A fitted model's guesses for possibly hypothetical materials (not calculations)

Calculations on an Er4Ir7Ge6(2 1 1) slab (Im-3m) with ML-DFT (r2SCAN) yield a surface energy of 1.88 J/m². Calculations on the GaAs/In0.25Al0.125Ga0.625P interface (substrate: GaAs(110)) with ML-HSE06 + SOC (remark: this method failed a lab check) yield a hole barrier from the first layer into the second of 0.47 eV. With ML-RPBE, we obtain for a Nb3Fe7CoAl(20-21) slab (P3m1) an adsorption energy of O by RPBE of -1.84 eV. With ML-r²SCAN+rVV10, we obtain for Mg2Au2Ge (P4/mbm) a bulk modulus of 89 GPa. Calculations on amorphous La0.61Ta0.24Ti0.08Si0.07O1.412N0.269 with ML-r²SCAN+rVV10 (remark: a learned potential made the glass) yield a formation energy of -3.24 eV/atom. Calculations on the IrSb/amorphous SiO2 interface with ML-DFT (r2SCAN) (remark: a learned potential made the glass; this method failed a lab check) yield an effective work function of 4.46 eV. With ML-DFT (r2SCAN), we obtain for CaRh2Al3 (Cmcm) a plasma frequency of 3.85 eV. Calculations on a carbon atom occupying a phosphorus lattice site in SrCaMgP2 (Cmc21) with ML-hybrid DFT (HSE06) (remark: further charges may be stable) yield a transition level above valence band (0/-1) of 0.65 eV.